Predictions of a model fitted to DFT for materials that may not exist (not first-principles results)

[ML-r²SCAN with HSE06 band edges] TaAl3/Si(001) (remark: this method failed a lab check): φBn = 0.37 eV
[ML-r²SCAN with HSE06 band edges] ScPt/AlP(001) (remark: this method failed a lab check): φBn = 0.40 eV
[ML-r²SCAN with HSE06 band edges] Ta5B6/4H-SiC(0001) (remark: this method failed a lab check): φBn = 1.06 eV
[ML-r²SCAN with HSE06 band edges] Rh2Si/c-BN(110) (remark: this method failed a lab check): φBn = 2.91 eV
[ML-r²SCAN with HSE06 band edges] TiIr/4H-SiC(000-1) (remark: this method failed a lab check): φBn = 1.17 eV
[ML-r²SCAN with HSE06 band edges] TaSn2/GaN(0001) (remark: this method failed a lab check): φBn = 0.49 eV
[ML-r²SCAN with HSE06 band edges] LaPt5/InGaAs2(001) (remark: this method failed a lab check): φBn = -0.05 eV
[ML-r²SCAN with HSE06 band edges] Mg2La/H-terminated diamond(001) (remark: this method failed a lab check): φBn = 4.16 eV
[ML-r²SCAN with HSE06 band edges] Nb6C5/6H-SiC(000-1) (remark: this method failed a lab check): φBn = 0.29 eV
[ML-r²SCAN with HSE06 band edges] VSn2/ZnSe(110) (remark: this method failed a lab check): φBn = 1.04 eV
[ML-r²SCAN with HSE06 band edges] HfGe2/AlGaN2(10-10) (remark: this method failed a lab check): φBn = 1.41 eV
[ML-r²SCAN with HSE06 band edges] Hf3Ge2 on O-terminated diamond(110) (remark: this method failed a lab check): φBn = 3.17 eV
[ML-r²SCAN with HSE06 band edges] V3Pt/CdS(0001) (remark: this method failed a lab check): φBn = -0.17 eV
[ML-r²SCAN with HSE06 band edges] Fe3Si/GaSb(110) (remark: this method failed a lab check): φBn = 0.24 eV
[ML-r²SCAN with HSE06 band edges] Rh2Si/β-Ga2O3(-201) (remark: this method failed a lab check): φBn = 0.29 eV
[ML-r²SCAN with HSE06 band edges] Ti3AlC2/SiGe(001) (remark: this method failed a lab check): φBn = 0.55 eV